Surrogate-model predictions for known or invented materials (not simulated directly):

compound; symmetry; system; theory; remark; (+1/0) charge transition level above the VBM [eV]
Ba2MgAs2; Cmc2_1; aluminum replacing magnesium; ML-HSE06; further charges may be stable; 1.47
SiC; R3m; phosphorus replacing carbon; ML-r2SCAN with HSE06 band edges; further charges may be stable; 2.74
Li4SrP2; R-3m; Ni on Li's site; ML-r2SCAN with HSE06 band edges; further charges may be stable; 0.62
Y3VO6; Cmc2_1; fluorine replacing oxygen; ML-r2SCAN with HSE06 band edges; further charges may be stable; 2.15